Surrogate-model predictions

[estimated r2SCAN+rVV10] YP (100) [Fm-3m]/Al5C3N (0001) [P63/mmc] interface (remark: this method failed a lab check: work of separation): work of separation (WoS) = 0.84 J m⁻²
[estimated r2SCAN+rVV10] Pb (001) deposited on baddeleyite-structured ZrO2 (111) (remark: this method failed a lab check: a work of adhesion's change between two substrates): interfacial cleavage energy = 0.42 J m⁻²
[estimated r2SCAN+rVV10] MgAg (110) [Pm-3m]/ThIr5 (0001) [P6/mmm] interface: work of separation (WoS) = 3.84 J m⁻²
[estimated r2SCAN+rVV10] F-43m GaSb(100) on I4/m Ba2CaWO6(110): work of separation (WoS) = 1.43 J m⁻²
[estimated r2SCAN+rVV10] In (001) [I4/mmm]/MgCN2 (01-12) [R-3m] interface (remark: this method failed a lab check: work of separation): work of separation (WoS) = 0.34 J m⁻²
[estimated r2SCAN+rVV10] I41/amd MoB(001) on I41/amd Mo2N(001): work of separation (WoS) = 4.53 J m⁻²
[estimated r2SCAN+rVV10] R-3m PdCoO2(0001) on R-3m Y2C(0001): work of separation (WoS) = 6.38 J m⁻²
[estimated r2SCAN+rVV10] Sr (0001) [P63/mmc]/HoTl (100) [Pm-3m] interface: work of separation (WoS) = 1.68 J m⁻²
[estimated r2SCAN+rVV10] CrCl3 (0001) [R-3]/MgAl2O4 (111) [Fd-3m] interface: work of separation (WoS) = 0.49 J m⁻²
[estimated r2SCAN+rVV10] YGa2 (11-20) [P6/mmm]/MgTe (11-20) [P63mc] interface (remark: this method failed a lab check: work of separation): work of separation (WoS) = 0.88 J m⁻²
[estimated r2SCAN+rVV10] Ta6S (100) [C2/c]/HfO2 (110) [Fm-3m] interface (remark: this method failed a lab check: work of separation): work of separation (WoS) = 2.01 J m⁻²
[estimated r2SCAN+rVV10] IrO2 (100) [P42/mnm]/SnSe (100) [Pnma] interface (remark: this method failed a lab check: work of separation): work of separation (WoS) = 1.59 J m⁻²
[estimated r2SCAN+rVV10] V3Sb (100) [Pm-3n]/Ti5Si4 (101) [P41212] interface: work of separation (WoS) = 3.89 J m⁻²
[estimated r2SCAN+rVV10] Cmc21 BaMgF4(010) on Pbam Bi2Al4O9(100): work of separation (WoS) = 0.77 J m⁻²
[estimated r2SCAN+rVV10] Pm-3m PrB6(111) on P-3m1 Ba5Ta4O15(0001) (remark: this method failed a lab check: work of separation): work of separation (WoS) = 0.83 J m⁻²
[estimated r2SCAN+rVV10] Pnma BaCl2(100) on P42/mnm SnO2(110): work of separation (WoS) = 0.85 J m⁻²